# Approximate values from a learned model for materials that may not exist (not first-principles results)

We ran ML-HSE06+SOC on In0.0625Al0.9375As0.8125P0.1875/Ge on InP(001) and found that its predicted energy gap of Ge is 0.317 eV.

We ran ML-HSE06+SOC on the In0.5Al0.125Ga0.375As/Al0.0625Ga0.9375As0.875P0.125 interface, pseudomorphic on GaAs(001) and found that its predicted energy gap of Al0.0625Ga0.9375As0.875P0.125 is 1.47 eV.

We ran ML-HSE06+SOC on InAs/CdS0.9375Te0.0625 on GaAs0.9375Sb0.0625(001) and found that its predicted energy gap of CdS0.9375Te0.0625 is 1.74 eV.

We ran ML-HSE06+SOC on the ZnCdSe (37.5% Zn)/Al0.375Ga0.625As0.5625Sb0.4375 interface, pseudomorphic on GaAs(110) and found that its predicted energy gap of Al0.375Ga0.625As0.5625Sb0.4375 is 1.07 eV.

We ran ML-HSE06+SOC on the Ge/InAlP (50% In) interface, pseudomorphic on Si0.40625Ge0.59375(001) and found that its predicted energy gap of In0.5Al0.5P is 2.06 eV.

When the In0.0625Al0.125Ga0.8125As/InGaP (93.75% In) interface, pseudomorphic on GaAs0.4375P0.5625(001) is calculated with ML-HSE06+SOC, the predicted energy gap of In0.9375Ga0.0625P is 1.41 eV.

When the In0.125Al0.5Ga0.375N/InGaN (6.25% In) interface, pseudomorphic on Al0.625Ga0.375N(10−10) is calculated with ML-HSE06+SOC, the predicted energy gap of In0.0625Ga0.9375N is 3.04 eV.

When the AlAs/InAlP (75% In) interface, pseudomorphic on GaAs(001) is calculated with ML-HSE06+SOC, the predicted energy gap of In0.75Al0.25P is 2.01 eV.

When the GaAsP (18.75% P)/GaAsP (25% P) interface, pseudomorphic on In0.0625Ga0.9375As(001) is calculated with ML-HSE06+SOC, the predicted energy gap of GaAs0.75P0.25 is 1.43 eV.

When the Ge/AlGaAs (87.5% Al) interface, pseudomorphic on Si0.75Ge0.25(001) is calculated with ML-HSE06+SOC, the predicted energy gap of Al0.875Ga0.125As is 1.62 eV.

When GaAs0.8125Sb0.1875/Zn0.375Mg0.625Se on GaAs(110) is calculated with ML-HSE06+SOC, the predicted energy gap of Zn0.375Mg0.625Se is 2.95 eV.

When the MgSTe (56.25% Te)/In0.6875Al0.1875Ga0.125As interface, pseudomorphic on In0.875Al0.125As(001) is calculated with ML-HSE06+SOC, the predicted energy gap of In0.6875Al0.1875Ga0.125As is 0.67 eV.